Formula, Symmetry, Functional, Result
SnBrF, No. 129, ML-rev-vdW-DF2, heat of formation -1.55 eV atom⁻¹
Ba2MnTaO6 (barium manganese tantalum oxide), No. 62, ML-r²SCAN+U and HSE06, electronic dielectric constant 4.64